Estimates, from a fitted model

# ML-estimated hardness [gigapascals]; ML-estimated bulk modulus K [gigapascals]
Na₂BiH₄ClO₄: 1.22 27
thallium yttrium telluride Tl₉YTe₆: 1.10 28
hafnium manganese osmium silicide Hf₂MnOs₅Si₂ (space group P4/mbm, tetragonal): 12.1 280
Ca₃Si₄O₁₁: 8.7 130
ZrNbVCoW: 7.1 180
chromium cobalt platinum selenide CrCoPtSe: 3.52 140
erbium holmium tin oxide Er₁.₂₅Ho₀.₇₅Sn₂O₇: 12.9 190
NbBiSb4O10: 3.65 53
BaTc₂SeO₁₁: 3.03 32
W0.92Cr0.08N0.94 (space group Pm-3m): 22.9 380
NiRh11: 1.56 250
Ir₂.₂₉Cr₀.₀₇₅Gd₀.₂₂₅Ti₀.₄₁O₅: 13.0 230
TbAsRh₃: 4.20 160
SnBi₆Te₆Se₄: 0.79 40
Y₂Si₃Os₃: 9.7 180
tantalum magnesium boride TaMg₂B₄ (space group Immm, orthorhombic): 15.1 160
ZrN₀.₅₃O₀.₄₇: 14.7 210
zirconium niobium carbide Zr₀.₆₈Nb₀.₃₂C: 27.7 240
tantalum gallium arsenide Ta₅Ga₂As₃: 6.1 180
lanthanum gallium silicide LaGa₀.₃₉Si₁.₆₁: 4.99 78
cobalt aluminum boride Co₂AlB₂: 10.3 200
Mg-Ca compound Mg₆Ca: 1.49 34
H₁₈TeO₁₂: 0.63 23
Sc0.85Yb0.15InO3 (space group R-3c): 9.2 180